# Machine-learning estimates (not calculations)

ML-r²SCAN predicts that BeIn on amorphous ZrO2 with 7 O/nm² between them (remark: a learned potential made the glass) has a unrelaxed work of separation of 3.88 J/m².